Surrogate-model predictions

At the estimated HSE06 level, the O-on-N substitution and the Be_Si substitutional defect on neighbouring sites in β-Si3N4 shows a binding energy (positive if they attract) (Be_Si(-1) + O_N(+1) → Be_Si–O_N(0)) of 1.65 eV. At the estimated HSE06 level, the nearest-neighbour pair of Ba at a site normally held by Ga and a single Cl atom replacing O in monoclinic Ga2O3 shows a binding energy associated with Ba_Ga(+1) + Cl_O(+1) → Ba_Ga–Cl_O(+2) of 0.2 eV. According to ML-estimated HSE06, the nearest-neighbour pair of Ca on the Hf sublattice and Ca occupying one Hf site in monoclinic HfO2 has an association energy for Ca_Hf(0) + Ca_Hf(0) + h⁺ → Ca_Hf–Ca_Hf(+1) of 0.81 eV. At the ML-HSE06 level, a complex of a Si atom occupying a C site and Sn in place of one C atom in cubic diamond (C) (remark: shallow levels aren't counted) shows a position of the +2/+1 level above the VBM of 0.2 eV.